{"formula": "trigonal ZnN₂F₂", "sg": "P3̄m1", "xc": "ML-r²SCAN+rVV10", "bulk modulus [GPa]": 26.6}
{"formula": "interface between Al₃Sc (111) and Sr-terminated orthorhombic perovskite-type SrHfO₃ (010)", "xc": "ML-r²SCAN+rVV10", "remark": "this method failed a lab check", "work of separation [J/m²]": 1.03}
{"formula": "C17H18N2S2", "sg": "P-1", "xc": "ML-r²SCAN+rVV10", "hole mass [m_e]": 7.9}
{"formula": "(101̄0) hexagonal LiCaN surface", "sg": "P6₃/mmc", "xc": "ML-DFT (r2SCAN)", "ionization energy [eV]": 2.41}
{"formula": "Lu2Sc2TiSe2O6", "sg": "P21/m", "xc": "ML-DFT (r2SCAN)", "static dielectric constant": 25.1}
{"formula": "trigonal SrMg₂Bi₂", "sg": "P3̄m1", "case": "hydrogen interstitial defect (Hᵢ), optimal growth conditions for forming the defect", "xc": "ML-r²SCAN+rVV10 with HSE06 band edges", "remark": "further charges may be stable", "formation energy with Fermi level in mid gap [eV]": 1.27}
{"formula": "monoclinic Ba₃Sr₇Pd₃Rh₂O₁₉", "sg": "C2/m", "xc": "ML-DFT (r2SCAN)", "electronic permittivity": 6.05}
{"formula": "Mg2PdGa2", "sg": "C2/m", "case": "(100) surface", "xc": "ML-DFT (r2SCAN)", "surface energy [J/m²]": 0.88}
{"formula": "Sr2Pt4As3", "sg": "I-4m2", "xc": "ML-DFT (r2SCAN)", "plasma frequency [eV]": 3.09}
{"formula": "monoclinic Na₂NiPt₂O₆", "sg": "C2/m", "xc": "ML-hybrid DFT (HSE06)", "estimated band gap [eV]": 3.51}
{"formula": "Ni7Au3", "sg": "C2/m", "case": "(310) surface", "xc": "ML-DFT (r2SCAN)", "surface energy [J/m²]": 1.49}
{"formula": "junction between KTaO₃ and BaTi₀.₇₅Ge₀.₂₅O₃, strained to LaGaO₃ (001)", "xc": "an ML model of a dielectric-dependent hybrid+SOC", "remark": "this method failed a lab check", "electron barrier from the first layer into the second [eV]": -0.04}